Approximate values from a learned model for materials that may not exist (not simulated directly):

ML-r2SCAN meta-GGA run on Mg2P2O7 in P42/ncm, tetragonal finished: clamped-ion dielectric permittivity ε(∞) = 2.58
ML-r2SCAN+rVV10 with HSE06 band edges run on Pmn21 Cu3PSe4 (010)/P63/mmc InSe (0001) heterojunction finished: valence band discontinuity ΔEv (positive if higher in the film) = 0.38 eV
ML-r2SCAN+rVV10 run on film of R-3m RbSmSe2 (10-14) on I4/mmm Ba2ZrO4 (001) (remark: this method failed a lab check) finished: interface separation energy = 0.85 J/m^2
ML-r2SCAN meta-GGA run on Sn2Ti3O10 in Cmm2, orthorhombic finished: electron effective mass m* = 1.36 m_e
ML-r2SCAN meta-GGA run on amorphous Fe74Nb19Pb7 (at.%) (remark: a learned potential made the glass) finished: mass density = 8.39 g cm⁻³
ML-r2SCAN+rVV10 run on ZnK2Se2 in Ibam, orthorhombic, (100) slab finished: ionisation energy = 3.88 eV
ML-r2SCAN meta-GGA run on Sn3Ba3N4 in I4mm, tetragonal, (100) slab finished: work function φ = 2.91 eV
ML-r2SCAN meta-GGA run on Sn2Pd2TaSc in Pmn21, orthorhombic finished: estimated band gap = 0.41 eV
ML-r2SCAN meta-GGA run on Hf2Ga3/Ge (110) metal-semiconductor junction finished: interfacial energy = 0.79 J/m^2
ML-r2SCAN+rVV10 with HSE06 band edges run on ordered Ga0.75Al0.25Sb in P-43m, cubic, Cr substitutional on Ga (remark: further charges may be stable) finished: (0/1-) thermodynamic transition level above the valence band edge = 0.40 eV
ML-r2SCAN+rVV10 with HSE06 band edges run on Pb (001)/fluorite-type ThO2 (111) finished: barrier height ΦBn = 2.60 eV
ML-r2SCAN+rVV10 with HSE06 band edges run on I-42d CuInTe2 (110)/Ia-3 La2O3 (110) heterojunction finished: valence band discontinuity ΔEv (positive if higher in the film) = 2.16 eV
ML-r2SCAN+rVV10 run on Bi2LaLi3S6 in C2/m, monoclinic, temperature: 300 finished: isotopically pure average lattice thermal conductivity at room temperature (r2SCAN, BTE) = 1.07 W/(m·K)
ML-r2SCAN+rVV10 with HSE06 band edges run on R-3m PtCoO2 (01-12)/Fd-3m CoCr2O4 (110), coincidence cell 2 (remark: this method failed a lab check) finished: barrier height ΦBn = 2.22 eV
ML-r2SCAN meta-GGA run on VGa3 in I4/mmm, (100) surface finished: energy of chlorine adsorption with the regularized-restored SCAN (r²SCAN) functional = -1.42 eV
ML-DD-RSH-CAM run on La2O3 in C2/m, interstitial O (remark: further charges may be stable) finished: (1+/0) thermodynamic transition level above the valence band edge = 1.24 eV
ML-r2SCAN with hybrid band edges run on amorphous Hf0.6Ti0.4O2 on monolayer WS2 (remark: a learned potential made the glass; this method failed a lab check) finished: conduction band offset (insulator relative to the semiconductor) = 0.88 eV
ML-r2SCAN meta-GGA run on Tc3Ni/amorphous SiO2 interface (remark: a learned potential made the glass) finished: unrelaxed work of separation = 1.10 J/m^2
ML-r2SCAN meta-GGA run on CuSeCN in R3m, rhombohedral, (01-15) slab, from the bulk band edges finished: ionisation energy = 4.96 eV
ML-r2SCAN+rVV10 run on C2H6SnO6 in P21/c, monoclinic, (001) slab, from the bulk band edges finished: ionisation energy = 6.99 eV
ML-r2SCAN meta-GGA run on Ni3Cu2In8Mg3 in P4/nmm, tetragonal finished: formation energy per atom = -0.12 eV/atom
ML-r2SCAN meta-GGA run on Nb5NBi3 in P63/mcm, hexagonal, (11-20) slab finished: surface energy per unit area = 0.83 J/m^2
ML-HSE06 hybrid DFT run on CeHSe in P63/mmc finished: estimated band gap = 2.05 eV
an ML model of a learned potential run on amorphous (SiO2)0.942(Al2O3)0.058 finished: mass density = 2.21 g cm⁻³